Machine-learning estimates, not calculations

When the Zr(0001)–Si2N2O(110) interface is calculated with ML-predicted r²SCAN+rVV10 (remark: this method failed its lab check), the ideal work of separation is 2.86 J m⁻².
When the Bi(0001)–LiGaO2(100) interface is calculated with ML-predicted r²SCAN+rVV10 (remark: this method failed a lab check: a work of adhesion's change between two substrates), the ideal work of separation is 0.62 J m⁻².
We ran ML-predicted r²SCAN+rVV10 on a perovskite LaRhO3(001)/orthorhombic BaMgF4(010) junction and found that its ideal work of separation is 1 J m⁻².
We ran ML-predicted r²SCAN+rVV10 on a trigonal Ti2O(01-11)/orthorhombic CaH2(001) junction (remark: this method failed a lab check: work of separation) and found that its ideal work of separation is 1.22 J m⁻².
We ran ML-predicted r²SCAN+rVV10 on an orthorhombic PtGe2(010)/orthorhombic TiGe2(111) junction and found that its ideal work of separation is 1.69 J m⁻².
We ran ML-predicted r²SCAN+rVV10 on the Hf(0001)–TiN(001) interface (remark: this method has passed no lab check, and failed one on pairs that react) and found that its ideal work of separation is 3.16 J m⁻².
We ran ML-predicted r²SCAN+rVV10 on a hexagonal PdTe(10-10)/orthorhombic PtGe(011) junction and found that its ideal work of separation is 1.55 J m⁻².
When C2/c Cu6Sn5(110) on P4/mbm YB4(110) is calculated with ML-predicted r²SCAN+rVV10, the ideal work of separation is 2.59 J m⁻².
When Pnnm NiSb2(010) on Immm Na2PtO2(010) is calculated with ML-predicted r²SCAN+rVV10 (remark: this method failed a lab check: work of separation), the ideal work of separation is 0.84 J m⁻².
When a cubic LaRu2(111)/cubic HfRu(100) junction is calculated with ML-predicted r²SCAN+rVV10, the ideal work of separation is 3.37 J m⁻².
When I41/amd WB(001) on Pmmn Cu3Sn(100) is calculated with ML-predicted r²SCAN+rVV10, the ideal work of separation is 2.93 J m⁻².
We ran ML-predicted r²SCAN+rVV10 on a L12 ScRh3(111)/C40 NbGe2(0001) junction and found that its ideal work of separation is 4.47 J m⁻².
When Ia-3 La2O3(110) on P21/c LaTaO4(100) is calculated with ML-predicted r²SCAN+rVV10, the ideal work of separation is 2.06 J m⁻².
When Imma Zn2SnO4(100) [spinel (110)] on F-43m CdSe(110) is calculated with ML-predicted r²SCAN+rVV10, the ideal work of separation is 1 J m⁻².
We ran ML-predicted r²SCAN+rVV10 on a cubic BaF2(111)/cubic BeSe(100) junction and found that its ideal work of separation is 0.89 J m⁻².
When a fcc Au(111)/hexagonal Be(0001) junction is calculated with ML-predicted r²SCAN+rVV10, the ideal work of separation is 2.82 J m⁻².
We ran ML-predicted r²SCAN+rVV10 on P6/mmm TaB2(10-11) on Cmcm NiB(010) and found that its ideal work of separation is 3.17 J m⁻².
We ran ML-predicted r²SCAN+rVV10 on a tetragonal Ni2B(101)/tetragonal Nb5Si3(100) junction and found that its ideal work of separation is 4.51 J m⁻².
We ran ML-predicted r²SCAN+rVV10 on Cmcm DyCl3(021) on Pnma LaYO3(110) and found that its ideal work of separation is 0.79 J m⁻².
We ran ML-predicted r²SCAN+rVV10 on a cubic LuMg(100)/monoclinic Ta2Te3(20-1) junction and found that its ideal work of separation is 1.69 J m⁻².
When a tetragonal Hf2Si(101)/wurtz-stannite Cu2HgSiSe4(010) junction is calculated with ML-predicted r²SCAN+rVV10 (remark: this method failed a lab check: work of separation), the ideal work of separation is 2.41 J m⁻².
We ran ML-predicted r²SCAN+rVV10 on the Ta(110)–TaC(110) interface (remark: this method has passed no lab check, and failed one on pairs that react) and found that its ideal work of separation is 5.34 J m⁻².
When a cubic ScSe(100)/monoclinic As2Te3(001) junction is calculated with ML-predicted r²SCAN+rVV10 (remark: this method failed a lab check: work of separation), the ideal work of separation is 0.74 J m⁻².
We ran ML-predicted r²SCAN+rVV10 on a hexagonal TiB2(10-12)/tetragonal WSi2(101) junction and found that its ideal work of separation is 3.5 J m⁻².